Co4GaGd (Cmmm)
functional: ML-DFT-r2SCAN
free-carrier plasma frequency: 3.8 eV